1. orthorhombic Y2TiO5 (#62), point defect Nb_Ti: ML-DFT-HSE06 (remark: further charges may be stable) transition level above valence band (0/-1) 4.96 eV
2. orthorhombic CdZn4Te4Se (#44), point defect N_Te: ML-DD-RSH-CAM (remark: further charges may be stable) transition level above valence band (0/-1) 0.05 eV
3. Sc2O3 (Ia-3), C on O's site: ML-DD-RSH-CAM (remark: further charges may be stable) transition level above valence band (0/-1) 4.27 eV
4. tetragonal SrMg3TiN4 (#88), point defect Al_Sr: ML-r2SCAN with HSE06 band edges (remark: further charges may be stable) transition level above valence band (0/-1) 3.09 eV
5. orthorhombic MgCaTe2 (#31), point defect v_Ca: ML-DFT-HSE06 (remark: further charges may be stable) transition level above valence band (0/-1) 0.60 eV
6. rhombohedral Ge5S6O4 (#160), point defect F_S: ML-r2SCAN+rVV10 with HSE06 band edges (remark: further charges may be stable) transition level above valence band (0/-1) 2.26 eV
7. trigonal BaZnO2 (barium zincate) (#152), point defect Ge_O: ML-r2SCAN with HSE06 band edges (remark: further charges may be stable) transition level above valence band (0/-1) 2.80 eV
8. Ca2CdAs2 (Cm), Li on Cd's site: ML-DFT-HSE06 (remark: further charges may be stable) transition level above valence band (0/-1) 0.00 eV
9. α-germanium nitride, point defect Cu_Ge: ML-r2SCAN with HSE06 band edges (remark: further charges may be stable) transition level above valence band (0/-1) 1.47 eV
10. rhombohedral Al2O3 (alumina) (#167), point defect Fe_Al: ML-PBE0 (remark: further charges may be stable) transition level above valence band (0/-1) 4.59 eV
11. tetragonal MgZnTe2 (#115), point defect Li_Mg: ML-r2SCAN+rVV10 with HSE06 band edges (remark: further charges may be stable) transition level above valence band (0/-1) 0.28 eV
12. triclinic Na4GeO4 (sodium orthogermanate) (#2), point defect Al_Ge: ML-DD-RSH-CAM (remark: further charges may be stable) transition level above valence band (0/-1) 3.81 eV